A fitted model's guesses for known or invented materials (not first-principles results):

According to ML-r2SCAN with HSE06 band edges, the Al<sub>S</sub> defect in aluminum sulfide Al<sub>2</sub>S<sub>3</sub> in P321 (remark: further charges may be stable) has a transition level above valence band (0/-1) of 2.62 eV.
According to ML-r²SCAN, the Sc-W-Mn compound ScWMn<sub>2</sub> in Fm-3m has a bulk modulus of 133 GPa.
At the ML-r2SCAN+U and HSE06 level, FeGa<sub>2</sub>(AsS<sub>4</sub>)<sub>3</sub> in Cmce shows an electronic permittivity of 5.29.
At the ML-r2SCAN with HSE06 band edges level, an YSn<sub>3</sub> contact to 4H-SiC(000-1) (remark: this method failed a lab check) shows an electron barrier of 2.32 eV.
According to ML-r2SCAN+rVV10 with HSE06 band edges, a monoclinic BiScO<sub>3</sub>(010)/hexagonal CdS(10-10) junction has a valence offset (film less substrate) of -0.82 eV.
At the ML-RPBE level, the (0 0 1) face of Ca-La-Pt compound Ca<sub>2</sub>LaPt in Cmcm shows an adsorption energy of OH by RPBE of -2.22 eV.
At the ML model of a dielectric-dependent hybrid+SOC level, the interface of NaNbO<sub>3</sub> with Ba<sub>x</sub>Sr<sub>1−x</sub>TiO<sub>3</sub> (x = 0.5), strained to LSAT (001) (remark: this method failed a lab check) shows a hole barrier from the first layer into the second of -0.50 eV.
At the ML-r²SCAN level, the (11-20) face of Ni-Hf-Ir-Ga compound Ni<sub>4</sub>Hf<sub>2</sub>IrGa<sub>5</sub> in P3m1 shows an adsorption energy of N by r2SCAN of -1.17 eV.
At the ML model of a dielectric-dependent hybrid+SOC level, the interface of PbHfO<sub>3</sub> with SrHf<sub>x</sub>Ti<sub>1−x</sub>O<sub>3</sub> (x = 0.75), strained to LaScO<sub>3</sub> (001) (remark: this method failed a lab check) shows a hole barrier from the first layer into the second of 1.09 eV.
According to ML-r2SCAN+rVV10, Rh(001) on Ti-ended Ti5Si3(0001) (Mn5Si3 structure) (remark: this method failed a lab check) has a work of separation of 5.42 J/m².
At the ML-r2SCAN+rVV10 with HSE06 band edges level, 1L-PdSe<sub>2</sub> in contact with Sn(101) (remark: this method failed a lab check) shows an electron barrier of 0.69 eV.
At the ML model of a dielectric-dependent hybrid+SOC level, the interface of Ba<sub>x</sub>Ca<sub>1−x</sub>HfO<sub>3</sub> (x = 0.5) with Ba<sub>x</sub>Sr<sub>1−x</sub>TiO<sub>3</sub> (x = 0.5), strained to Ba<sub>0.5</sub>Pb<sub>0.5</sub>SnO<sub>3</sub> (001) (remark: this method failed a lab check) shows an electron barrier from the first layer into the second of -2.08 eV.
At the ML-HSE06+SOC level, the interface of AlP with In<sub>0.0625</sub>Al<sub>0.875</sub>Ga<sub>0.0625</sub>As, strained to GaP (110) (remark: this method failed a lab check) shows an electron barrier from the first layer into the second of -0.01 eV.
According to ML-r2SCAN+rVV10 with HSE06 band edges, 1L-ZrS<sub>2</sub> in contact with Pd(110) (remark: this method failed a lab check) has an electron barrier of 0.61 eV.
According to ML-r2SCAN+U and HSE06, CaMn<sub>3</sub>(P<sub>2</sub>O<sub>7</sub>)<sub>2</sub> in P2<sub>1</sub>/c has an electronic permittivity of 2.79.
According to ML-r2SCANh, Al<sub>2</sub>Ge<sub>15</sub>B<sub>15</sub>As<sub>16</sub>P<sub>16</sub> in C2 has an estimated band gap of 0.41 eV.